Surrogate-model predictions for real and hypothetical materials (not first-principles results):

monoclinic MoAu₅P₄(100) surface (P2₁/m, #11)
functional: ML-r2SCAN
surface energy per unit area: 0.61 J m⁻²

rhombohedral Mg₉Sc₆Ta₃Ga₈ (R3m, #160)
functional: ML-r2SCAN
predicted energy band gap: 0.00 eV

cubic VFeRuZn(100) surface (F4̄3m, #216)
functional: ML-r2SCAN
surface energy per unit area: 2.38 J m⁻²

cubic LaPtNbO₆ (F4̄3m, #216)
functional: ML-HSE06
formation energy per atom: -2.23 eV per atom

cubic Ga₄SnS₄ (Pa3̄, #205)
functional: ML-r2SCAN
remark: without LO-TO splitting
ω_max(Γ): 360 1/cm

tetragonal MgZnSn₂As₄ (I4̄, #82), aluminum substitutional on zinc (Al_Zn)
functional: ML-r2SCAN+rVV10 with HSE06 band edges
remark: further charges may be stable
charge-state transition level (+/0) referenced to the VBM: 0.98 eV

junction between β-Ga₂O₃ and β-Al₁.₅Ga₀.₅O₃, pseudomorphic on β-Al₀.₂₅Ga₁.₇₅O₃(2̄01)
functional: an ML model of a dielectric-dependent hybrid with spin–orbit coupling
remark: this method failed a lab check
ΔEv (first layer relative to the second layer): 0.37 eV

V₂H on c-BN(110)
functional: ML-r2SCAN
interfacial energy: 2.86 J m⁻²